Surrogate-model predictions

crystal	method	remark	result
P42/mnm CoGa3(100) on I4/mmm Sr2ZnN2(001)	ML-predicted r2SCAN+rVV10	this method failed a lab check: work of separation	interface separation energy 1.31 J m-2
R-3m PdCoO2(0001) on Fd-3m HfMo2(110)	ML-predicted r2SCAN+rVV10	-	interface separation energy 5.74 J m-2
Cu (100) on top of BaCu2S2 (100)	ML-predicted r2SCAN+rVV10	this method failed a lab check: work of separation	interface separation energy 2.18 J m-2
HgIn (10-14) on top of SnWO4 (010)	ML-predicted r2SCAN+rVV10	this method failed a lab check: work of separation	interface separation energy 0.54 J m-2
Pnnm CrB4(100) on P-421c Pd4Se(100)	ML-predicted r2SCAN+rVV10	-	interface separation energy 4.52 J m-2
Fe3Al2Si3 (001) on top of Th2N2Te (101)	ML-predicted r2SCAN+rVV10	-	interface separation energy 2.29 J m-2
Ru (0001) on top of Bi2Al4O9 (010)	ML-predicted r2SCAN+rVV10	this method failed a lab check: work of separation	interface separation energy 0.69 J m-2
Ta5Ge3 (110) on top of Pd2Si (11-21)	ML-predicted r2SCAN+rVV10	-	interface separation energy 3.58 J m-2
Mo5Si3 (101) on top of tetragonal MoO2 (101)	ML-predicted r2SCAN+rVV10	-	interface separation energy 3.27 J m-2
LaMg2 (111) on top of TiB2 (10-12)	ML-predicted r2SCAN+rVV10	-	interface separation energy 3.11 J m-2
P4/mmm TiAl(001) on Fm-3m CdF2(111)	ML-predicted r2SCAN+rVV10	this method failed a lab check: work of separation	interface separation energy 2.3 J m-2
Pbcn W2C(010) on P63/mmc Cd(0001)	ML-predicted r2SCAN+rVV10	-	interface separation energy 2.44 J m-2
CoAl (110) on top of Pd3Te2 (010)	ML-predicted r2SCAN+rVV10	-	interface separation energy 2.6 J m-2
Cu (001) on top of Ti-ended 211 MAX-type Ti2AlN (0001)	ML-predicted r2SCAN+rVV10	this method has passed no lab check, and failed one on pairs that react	work of interfacial separation per unit area 4.64 J m-2
Cr (110) on top of spinel-type MgAl2O4 (001)	ML-predicted r2SCAN+rVV10	this method failed a lab check: a work of adhesion's change between two substrates	work of interfacial separation per unit area 1.31 J m-2
I4/mcm CuAl2(110) on P63/mmc PdTe(10-11)	ML-predicted r2SCAN+rVV10	-	interface separation energy 2 J m-2
Na (100) on top of SrAs (10-10)	ML-predicted r2SCAN+rVV10	this method failed a lab check: work of separation	interface separation energy 0.74 J m-2
I41md NbP(103) on Pnma Ca2Si(001)	ML-predicted r2SCAN+rVV10	this method failed a lab check: work of separation	interface separation energy 1.97 J m-2
Ag (111) on top of rutile-type ZnF2 (110)	ML-predicted r2SCAN+rVV10	this method failed a lab check: a work of adhesion's change between two substrates	work of interfacial separation per unit area 0.59 J m-2
NbB2 (10-11) on top of ZnGeO3 (0001)	ML-predicted r2SCAN+rVV10	this method failed a lab check: work of separation	interface separation energy 1.13 J m-2
WP2 (010) on top of BaTe (100)	ML-predicted r2SCAN+rVV10	this method failed a lab check: work of separation	interface separation energy 0.61 J m-2
Sr2NBr (0001) on top of InPO4 (010)	ML-predicted r2SCAN+rVV10	-	interface separation energy 1.13 J m-2
HoTl (100) on top of CaTiO3 (001)	ML-predicted r2SCAN+rVV10	this method failed a lab check: work of separation	interface separation energy 2.19 J m-2
P6222 TaGe2(10-10) on P63/m Nb3S4(10-10)	ML-predicted r2SCAN+rVV10	-	interface separation energy 2.42 J m-2
Ba (110) on top of K-ended cubic perovskite-type KMgF3 (001)	ML-predicted r2SCAN+rVV10	this method failed a lab check: a work of adhesion's change between two substrates	work of interfacial separation per unit area 0.25 J m-2
P4/mmm NbRu(101) on R-3m PdCoO2(0001)	ML-predicted r2SCAN+rVV10	-	interface separation energy 5.62 J m-2
ZrTe2 (0001) on top of LaZn5 (11-21)	ML-predicted r2SCAN+rVV10	-	interface separation energy 0.95 J m-2
ErMg (100) on top of Ni3B (001)	ML-predicted r2SCAN+rVV10	-	interface separation energy 4.04 J m-2
Ta2AlC (0001) on top of ScB12 (111)	ML-predicted r2SCAN+rVV10	-	interface separation energy 8.12 J m-2
Nb3Sn (110) on top of tetragonal ZrO2 (100)	ML-predicted r2SCAN+rVV10	this method failed a lab check: work of separation	interface separation energy 2.46 J m-2
Ta2N (0001) on top of Hf (10-10)	ML-predicted r2SCAN+rVV10	-	interface separation energy 5.53 J m-2
Ti (0001) on top of anti-CdI2-type Ta2C (01−12)	ML-predicted r2SCAN+rVV10	this method has passed no lab check, and failed one on pairs that react	work of interfacial separation per unit area 4.39 J m-2